Properties predicted by machine learning for materials that may not exist.

Crystal, Space group, System, Method, Remark, Result
a-Se49Sb47S4, -, -, ML-r2SCAN+rVV10, a learned potential made the glass, volumetric mass density 5.27 g/cm^3
a-MgO-BaO (molar ratio 59:41), -, -, ML-r²SCAN, a learned potential made the glass, low-frequency dielectric constant 14.1
β-(Al0.375Ga0.625)2O3/β-Al2O3 heterostructure on a (001) β-Al0.5In0.25Ga1.25O3 substrate, -, -, an ML model of a dielectric-dependent hybrid+SOC, this method failed a lab check, ΔE_c (β-Al2O3 relative to β-Al0.75Ga1.25O3) 1.17 eV
Fe8Ca16As2P4N9, Cmmm, (131) slab, ML-r²SCAN, -, WF 2.84 eV
Ag3Pt13, R-3m, "pair of Ag_Pt and Pt_Ag antisite defects, charge: 0", ML-r²SCAN, -, antisite pair formation energy (nearby sites) -0.10 eV
LaAgP4O12, P21/c, -, ML-r²SCAN, -, static k value 7.4
Rh7AgGa10Y4, Immm, -, ML-r²SCAN, -, resistivity ρ at 300 K 55 μΩ-cm
monolayer antimonene on CoSi2(110), -, -, ML-r2SCAN+rVV10, -, W_ad (unrelaxed) 1.36 J/m²
Na on GaN(0001), -, -, ML-r2SCAN with HSE06 band edges, this method failed a lab check, electron barrier height 0.36 eV
In0.5625Ga0.4375As0.875P0.125/AlGaAs (Al content 75%) heterostructure on a (001) In0.5625Al0.4375P substrate, -, -, ML-HSE06+SOC, this method failed a lab check, ΔE_c (Al0.75Ga0.25As relative to In0.5625Ga0.4375As0.875P0.125) 0.62 eV
amorphous Si69C31 oxide, -, -, ML-r²SCAN, a learned potential made the glass, low-frequency dielectric constant 3.72
YS2, P4/nmm, -, ML-HSE06, -, predicted bandgap 0.00 eV